Surrogate-model predictions (not calculations)

Compound & Space group & Method & Formation energy from the elements [eV atom⁻¹] \\
\hline
rhombohedral Ca$_2$Pd$_6$GeB & #166 & ML-r2SCAN meta-GGA & -0.63 \\
tetragonal LiSr$_2$Ru$_4$Hf & #123 & ML-r2SCAN meta-GGA & 0.10 \\
trigonal Cr$_2$BeSi$_3$ & #151 & ML-r2SCAN meta-GGA & -0.14 \\
orthorhombic Nb$_6$Ga$_5$Ge$_2$Cu$_5$ & #51 & ML-r2SCAN meta-GGA & -0.32 \\